Values estimated by a neural network for real and hypothetical materials (not simulated directly).

Formula & Space group & Case & Functional & Remark & Result \\
\hline
La2O2Te & I4/mmm & Ga on La's site & ML-r²SCAN with HSE06 band edges & further charges may be stable & transition level above valence band (0/-1) 1.32 eV \\
Zr4Ni3P8 & P-4m2 & - & ML-HSE06 & - & predicted band gap 0.00 eV \\